Values estimated by a neural network (not simulated directly)

1. Cr(SeO4)F in P-1, at 300 K: ML-r2SCAN+U isochoric heat capacity 2.4 MJ/(m³ K)
2. monoclinic sodium cadmium oxide (Na2Cd2O3) in P2_1/c, at 300 K: ML-DFT (r2SCAN) isochoric heat capacity 2.5 MJ/(m³ K)
3. cubic Sr2Sb2O7 in Fd-3m, at 300 K: ML-DFT (r2SCAN) isochoric heat capacity 2.4 MJ/(m³ K)
4. orthorhombic barium samarium oxide (Ba3Sm2O6) in P2_12_12_1, at 300 K: ML-DFT (r2SCAN) isochoric heat capacity 2.0 MJ/(m³ K)
5. Sr2NiV11O22 in Pm, at 300 K: ML-r2SCAN+U isochoric heat capacity 2.9 MJ/(m³ K)
6. orthorhombic rubidium terbium cadmium oxide (RbTbCdO3) in Cmcm, at 300 K: ML-r2SCAN+rVV10 isochoric heat capacity 2.1 MJ/(m³ K)
7. orthorhombic Cs6Mg2HgSe4S2 in Cmc2_1, at 300 K: ML-r2SCAN+rVV10 isochoric heat capacity 1.1 MJ/(m³ K)
8. trigonal Sb2Te2AuCl3 in P3m1, at 300 K: ML-r2SCAN+rVV10 isochoric heat capacity 1.3 MJ/(m³ K)
9. orthorhombic strontium magnesium phosphide (Sr2MgP2) in Cmc2_1, at 300 K: ML-DFT (r2SCAN) isochoric heat capacity 1.4 MJ/(m³ K)
10. tetragonal ordered Mg0.5Hg0.5Te in I-42d, at 300 K: ML-r2SCAN+rVV10 isochoric heat capacity 1.2 MJ/(m³ K)
11. AlCaF5 in C2/c, at 300 K: ML-DFT (r2SCAN) isochoric heat capacity 2.5 MJ/(m³ K)
12. monoclinic iron vanadium oxide (FeV3O9) in Cc, at 300 K: ML-r2SCAN+U isochoric heat capacity 2.0 MJ/(m³ K)
13. tetragonal copper aluminum tin telluride (CuAlSnTe4) in I-4, at 300 K: ML-DFT (r2SCAN) isochoric heat capacity 1.3 MJ/(m³ K)
14. orthorhombic silver magnesium gallium selenide (AgMg2GaSe4) in Pmn2_1, at 300 K: ML-r2SCAN+rVV10 isochoric heat capacity 1.5 MJ/(m³ K)
15. orthorhombic calcium magnesium phosphide (Ca2MgP2) in Cmc2_1, at 300 K: ML-DFT (r2SCAN) isochoric heat capacity 1.6 MJ/(m³ K)
16. SrYAgTe3 in P21/m, at 300 K: ML-r2SCAN+rVV10 isochoric heat capacity 1.3 MJ/(m³ K)
17. orthorhombic magnesium aluminum selenide (MgAl2Se4) in Cccm, at 300 K: ML-DFT (r2SCAN) isochoric heat capacity 1.6 MJ/(m³ K)
18. AlOCl in Pmmn, at 300 K: ML-r2SCAN+rVV10 isochoric heat capacity 2.1 MJ/(m³ K)
19. rhombohedral lanthanum zinc nickel oxide (La14Zn5Ni5O31) in R3m, at 300 K: ML-r2SCAN+U isochoric heat capacity 2.4 MJ/(m³ K)
20. monoclinic lutetium tungsten nitride (LuWN3) in Pm, at 300 K: ML-DFT (r2SCAN) isochoric heat capacity 2.2 MJ/(m³ K)
21. monoclinic ErSbO4 in P2/c, at 300 K: ML-DFT (r2SCAN) isochoric heat capacity 2.6 MJ/(m³ K)
22. orthorhombic barium beryllium antimonide (Ba2BeSb2) in Ibam, at 300 K: ML-r2SCAN+rVV10 isochoric heat capacity 1.2 MJ/(m³ K)
23. hexagonal strontium aluminum arsenide (SrAl2As2) in P6_3/mmc, at 300 K: ML-DFT (r2SCAN) isochoric heat capacity 1.5 MJ/(m³ K)
24. rhombohedral barium yttrium scandium sulfide (Ba3YScS6) in R-3c, at 300 K: ML-r2SCAN+rVV10 isochoric heat capacity 1.5 MJ/(m³ K)
25. tetragonal CuPTe3 in P4_2/mnm, at 300 K: ML-DFT (r2SCAN) isochoric heat capacity 1.3 MJ/(m³ K)
26. RbTl3Sn2Br12 in Fm-3m, at 300 K: ML-r2SCAN+rVV10 isochoric heat capacity 1.2 MJ/(m³ K)
27. rhombohedral Gd2Ge2Te5 in R3m, at 300 K: ML-r2SCAN+rVV10 isochoric heat capacity 1.3 MJ/(m³ K)
28. monoclinic indium vanadium oxide (InV3O9) in Cc, at 300 K: ML-r2SCAN+U isochoric heat capacity 1.8 MJ/(m³ K)
29. orthorhombic Nd(SeO3)Cl in Pnma, at 300 K: ML-DFT (r2SCAN) isochoric heat capacity 1.7 MJ/(m³ K)
30. cubic cesium niobium nitride (CsNbN2) in Fd-3m, at 300 K: ML-DFT (r2SCAN) isochoric heat capacity 1.5 MJ/(m³ K)
31. tetragonal LiAl3P2Se2 in P-4m2, at 300 K: ML-r2SCAN+rVV10 isochoric heat capacity 1.6 MJ/(m³ K)
32. Mg2CdO3 in P-3m1, at 300 K: ML-DFT (r2SCAN) isochoric heat capacity 3.2 MJ/(m³ K)